Within ML-r2SCAN+rVV10 with HSE06 band edges, the InP(110)/monoclinic BiVO4(11-1) heterointerface, lattice match 2 is found to have a VBO (film relative to the substrate) of 1.6 eV.
Within ML-HSE06, orthorhombic BaPr2Ti3O10 in Cmcm, #63 is found to have a high-frequency dielectric constant of 4.6.
the orthorhombic Mo5ReCrC5 (131) surface in Cmmm, #65 was studied in ML-r2SCAN, where its surface energy equals 2.6 J/m².
Within ML-r2SCAN, amorphous Zr0.41Cu0.36B0.23 (remark: a learned potential made the glass) is found to have a density (d) of 7.0 g/cm³.